Properties predicted by machine learning for possibly hypothetical materials.

[ML-r2SCAN+U shifted to the HSE06 gap] TiTlSbO6 (P312): index of refraction along c at a wavelength of 589 nm = 2.2
[ML-r2SCAN shifted to the HSE06 gap] TiNaCs2OF5 (I4mm): index of refraction along c at a wavelength of 589 nm = 1.7
[ML-r2SCAN+rVV10 shifted to the HSE06 gap] Rb3Sb2Br9 (P-3m1): index of refraction along c at a wavelength of 589 nm = 2.4
[ML-r2SCAN shifted to the HSE06 gap] SnAg4TiEuLi2S8 (I222): index of refraction along c at a wavelength of 589 nm = 2.6
[ML-r2SCAN+U+rVV10 shifted to the HSE06 gap] LiPbVCl6 (Cm): index of refraction along c at a wavelength of 589 nm = 2.0
[ML-r2SCAN+rVV10 shifted to the HSE06 gap] KCsCl2 (R-3m): index of refraction along c at a wavelength of 589 nm = 1.6
[ML-r2SCAN+U shifted to the HSE06 gap] VNiTlF6 (Imma): index of refraction along c at a wavelength of 589 nm = 1.6
[ML-r2SCAN+rVV10 shifted to the HSE06 gap] PaSc2Rb2Se6 (C2/m): index of refraction along c at a wavelength of 589 nm = 2.2
[ML-r2SCAN shifted to the HSE06 gap] Ag5PO4Se (P4/nmm): index of refraction along c at a wavelength of 589 nm = 2.6
[ML-r2SCAN+U+rVV10 shifted to the HSE06 gap] RbSeVCl6 (P-4): index of refraction along c at a wavelength of 589 nm = 2.1
[ML-r2SCAN+rVV10 shifted to the HSE06 gap] Na3AsS4 (Pnma): index of refraction along c at a wavelength of 589 nm = 2.2
[ML-r2SCAN+rVV10 shifted to the HSE06 gap] K5S3 (I4/m): index of refraction along c at a wavelength of 589 nm = 1.9
[ML-r2SCAN+rVV10 shifted to the HSE06 gap] C6H6CrAs4Ge2 (P212121): index of refraction along c at a wavelength of 589 nm = 2.7
[ML-r2SCAN+rVV10 shifted to the HSE06 gap] RuTl2Br4I2 (C2/m): index of refraction along c at a wavelength of 589 nm = 2.9
[ML-r2SCAN shifted to the HSE06 gap] Ba2LuO3Br (P4/nmm): index of refraction along c at a wavelength of 589 nm = 2.0
[ML-r2SCAN shifted to the HSE06 gap] V2LuNa3O8 (P-3m1): index of refraction along c at a wavelength of 589 nm = 1.9
[ML-r2SCAN+rVV10 shifted to the HSE06 gap] CuInSiTe4 (I-4): index of refraction along c at a wavelength of 589 nm = 3.8
[ML-r2SCAN shifted to the HSE06 gap] MgCa2As2 (Ibam): index of refraction along c at a wavelength of 589 nm = 3.3
[ML-r2SCAN shifted to the HSE06 gap] NbTiInO6 (P-31c): index of refraction along c at a wavelength of 589 nm = 2.2
[ML-r2SCAN+U+rVV10 shifted to the HSE06 gap] Na6Mn3Br14 (P3): index of refraction along c at a wavelength of 589 nm = 1.8
[ML-r2SCAN+rVV10 shifted to the HSE06 gap] Na2K3CsP2 (P3m1): index of refraction along c at a wavelength of 589 nm = 3.2
[ML-r2SCAN shifted to the HSE06 gap] FeBa3SbO7 (I4mm): index of refraction along c at a wavelength of 589 nm = 2.1
[ML-r2SCAN+rVV10 shifted to the HSE06 gap] Er2SrTe4 (R-3m): index of refraction along c at a wavelength of 589 nm = 2.9
[ML-r2SCAN+rVV10 shifted to the HSE06 gap] Al2OSe2 (Ibam): index of refraction along c at a wavelength of 589 nm = 2.4